compound; symmetry; method; result
rhombohedral LiZr2(VO4)3; R-3c; ML-r2SCAN+rVV10; bulk modulus 84 GPa
monoclinic AgWO(AsO4); C2/c; ML-r2SCAN meta-GGA; predicted band gap 1.29 eV